{"compound": "NbSiS", "space_group": "P4/nmm", "method": "ML-r²SCAN", "interband ε2 at 0.5 eV": 17.1}
{"compound": "CuGa2Mn6Pd2Si", "space_group": "F-43m, no. 216", "method": "ML-r²SCAN", "interband ε2 at 0.5 eV": 55}
{"compound": "IrNaO4Y", "space_group": "Amm2, no. 38", "method": "ML-r²SCAN", "interband ε2 at 0.5 eV": 2.62}
{"compound": "La3Cu2Zn2Ge4", "space_group": "P-3m1", "method": "ML-r²SCAN", "interband ε2 at 0.5 eV": 12.7}
{"compound": "AgCa5", "space_group": "Cm, no. 8", "method": "ML-r²SCAN", "interband ε2 at 0.5 eV": 77}
{"compound": "CaCoRuSi2", "space_group": "I-4m2, no. 119", "method": "ML-r²SCAN", "interband ε2 at 0.5 eV": 27.1}
{"compound": "palladium diantimonide", "space_group": "Cmce, no. 64", "method": "ML-r²SCAN", "interband ε2 at 0.5 eV": 50}
{"compound": "Ca2OIr2", "space_group": "P-3", "method": "ML-r²SCAN", "interband ε2 at 0.5 eV": 21.3}
{"compound": "CS4Sc5", "space_group": "I4/mmm, no. 139", "method": "ML-r²SCAN", "interband ε2 at 0.5 eV": 21.9}
{"compound": "Nb4NiZn", "space_group": "P4/mmm, no. 123", "method": "ML-r²SCAN", "interband ε2 at 0.5 eV": 90}
{"compound": "CGaTa2V", "space_group": "P4/mmm, no. 123", "method": "ML-r²SCAN", "interband ε2 at 0.5 eV": 39.2}
{"compound": "InPd12", "space_group": "I4/mmm, no. 139", "method": "ML-r²SCAN", "interband ε2 at 0.5 eV": 108}
{"compound": "Y3Rh2Sb3", "space_group": "P-6", "method": "ML-r²SCAN", "interband ε2 at 0.5 eV": 30.2}
{"compound": "Ag2InSr3", "space_group": "Imma, no. 74", "method": "ML-r²SCAN", "interband ε2 at 0.5 eV": 81}
{"compound": "Ag2PdPt", "space_group": "P4/mmm, no. 123", "method": "ML-r²SCAN", "interband ε2 at 0.5 eV": 35.7}
{"compound": "ordered CoNiGe0.5Si0.5", "space_group": "Pmc21, no. 26", "method": "ML-r²SCAN", "interband ε2 at 0.5 eV": 54}
{"compound": "Au2YZn", "space_group": "Pmmn, no. 59", "method": "ML-r²SCAN", "interband ε2 at 0.5 eV": 76}
{"compound": "ScSi6Ni7As2Rh3", "space_group": "Cmcm", "method": "ML-r²SCAN", "interband ε2 at 0.5 eV": 50}
{"compound": "Sc3CoRh2", "space_group": "P4/mmm", "method": "ML-r²SCAN", "interband ε2 at 0.5 eV": 63}
{"compound": "AlInFe14Rh4", "space_group": "P4/mmm", "method": "ML-r²SCAN", "interband ε2 at 0.5 eV": 72}
{"compound": "Al4RhRu3", "space_group": "P4/mmm, no. 123", "method": "ML-r²SCAN", "interband ε2 at 0.5 eV": 44.9}
{"compound": "Bi6P5Sn4Ti20", "space_group": "I4/mcm, no. 140", "method": "ML-r²SCAN", "interband ε2 at 0.5 eV": 68}
{"compound": "IrMgPtZn", "space_group": "P4/mmm, no. 123", "method": "ML-r²SCAN", "interband ε2 at 0.5 eV": 29.9}
{"compound": "HfAs6Mn", "space_group": "P4/mmm", "method": "ML-r²SCAN", "interband ε2 at 0.5 eV": 55}
{"compound": "Al4GeMg3", "space_group": "R-3m, no. 166", "method": "ML-r²SCAN", "interband ε2 at 0.5 eV": 129}
{"compound": "Ag5Ga2Mg5", "space_group": "C2/m, no. 12", "method": "ML-r²SCAN", "interband ε2 at 0.5 eV": 111}
{"compound": "Au3Ti4Zn2", "space_group": "C2/m, no. 12", "method": "ML-r²SCAN", "interband ε2 at 0.5 eV": 59}
{"compound": "Bi5MgZr3", "space_group": "P63/mcm, no. 193", "method": "ML-r2SCAN+rVV10", "interband ε2 at 0.5 eV": 50}
{"compound": "Ca2NbSi7", "space_group": "P-4m2, no. 115", "method": "ML-r²SCAN", "interband ε2 at 0.5 eV": 44.5}
{"compound": "BaCuGe2Zn", "space_group": "I-4m2, no. 119", "method": "ML-r²SCAN", "interband ε2 at 0.5 eV": 19.6}
{"compound": "CaCo2Ge", "space_group": "P4/mmm, no. 123", "method": "ML-r²SCAN", "interband ε2 at 0.5 eV": 23.8}
{"compound": "Ag6CoSn", "space_group": "P-6m2, no. 187", "method": "ML-r²SCAN", "interband ε2 at 0.5 eV": 107}